Estimated by a model fitted to DFT

{"compound": "4H-carborundum", "space_group": "P63mc, No. 186", "system": "vanadium substitutional on Si neighboring a vanadium substitutional on Si", "method": "surrogate HSE", "association energy (isolated defects minus complex) for vanadium_Si^0 + vanadium_Si^1+ → (vanadium_Si–vanadium_Si)^1+ [eV]": 0.33}
{"compound": "alpha-gallium mononitride", "system": "Na interstitial neighboring a Re substitutional on Ga (Na_i–Re_Ga)", "method": "surrogate HSE", "association energy (isolated defects minus complex) for neutral defects [eV]": 0.99}
{"compound": "m-hafnium(IV) oxide", "system": "missing O atom neighboring a Re substitutional on Hf (VO–ReHf)", "method": "ML-estimated HSE", "association energy (isolated defects minus complex) for Re_Hf^3+ + v_O^2+ → (Re_Hf–v_O)^5+ [eV]": -1.35}
{"compound": "alpha-aluminum(III) oxide", "system": "C interstitial neighboring a Si substitutional on Al (C_i–Si_Al)", "method": "surrogate HSE", "association energy (isolated defects minus complex) for neutral defects [eV]": 3.59}